Crystal  Space group  Case  Method  Remark  (+/0) CTL above the VBM [eV]
tetragonal OSZn2  I-42d  Al_Zn  ML-r2SCAN with HSE06 band edges  further charges may be stable  2.5